Approximate values from a learned model for known or invented materials:

| compound | method | remark | work of separation (WoS) [J/m2] |
|---|---|---|---|
| Pd(111) on Ti-ended CaTiO3(010) (orthorhombic perovskite structure) | ML-r2SCAN+rVV10 | this method failed a lab check | 1.4 |
| AgMg(110) on top of LiYF4(112) | ML-r2SCAN+rVV10 | this method failed a lab check | 0.6 |
| Pt3Sn(111) on top of Mo2C(111) | ML-r2SCAN+rVV10 | this method failed a lab check | 3.5 |
| K(110) on top of Al-terminated Ti2AlN(0001) | ML-r2SCAN+rVV10 | this method failed a lab check | 0.8 |
| Li(110) on top of ε-TaN-structured TaN(11−20) | ML-r2SCAN+rVV10 | this method failed a lab check | 2.1 |
| Cu(111) on top of LaPO4(001) | ML-r2SCAN+rVV10 | this method failed a lab check | 0.7 |
| Au(001) on top of TiC(110) | ML-r2SCAN+rVV10 | this method failed a lab check | 2.9 |
| Sc(0001) on top of rutile-structured TiO2(100) | ML-r2SCAN+rVV10 | this method failed a lab check | 3.2 |
| Co(0001) on top of rutile-structured SiO2(110) | ML-r2SCAN+rVV10 | this method failed a lab check | 1.2 |
| NiAl(110) on top of Sn-terminated CaSnO3(010) | ML-r2SCAN+rVV10 | this method failed a lab check | 2.0 |
| Cu(111) on top of NiSi(111) | ML-r2SCAN+rVV10 | this method failed a lab check | 3.1 |
| Pb(111) on top of Ta-terminated TaB2(0001) | ML-r2SCAN+rVV10 | this method failed a lab check | 2.7 |
| Fe(110) on Ti2N(111) (anti-rutile structure) | ML-r2SCAN+rVV10 | this method failed a lab check | 3.5 |
| Cu(001) on top of AlF3(10−10) | ML-r2SCAN+rVV10 | this method failed a lab check | 0.3 |
| Ti(0001) on top of TiAl-terminated Ti3AlN(111) | ML-r2SCAN+rVV10 | this method failed a lab check | 4.6 |
| W(110) on top of SrHfO3(001) | ML-r2SCAN+rVV10 | this method failed a lab check | 2.0 |